formula  symmetry  case  functional  remark  result
Mo5Re2  R-3m  -  ML-r²SCAN  -  universal anisotropic index 0.161
CdBeTe2  I-42d  Pr on Cd's site, in the growth that favours it most  ML-r2SCAN+rVV10 with HSE06 band edges  further charges may be stable  defect formation energy of the 0 charge state for EF at the valence band edge 2.60 eV
K3Li3La2DyF15  Pc  at 300 K  ML-r²SCAN  -  κ_lat (grain size 100 nm) 1.00 W m-1 K-1
Ag5GeHf2  Pbam  -  ML-r²SCAN  -  absorptive part of the interband relative permittivity at 1.25 eV 28.8